Machine-learning estimates, not calculations

A complex of a C_O substitution and a vacant O site in θ-Al2O3 was studied in ML-predicted HSE06, where its binding energy for C_O(0) + v_O(+2) → C_O–v_O(+2) equals 0.56 eV.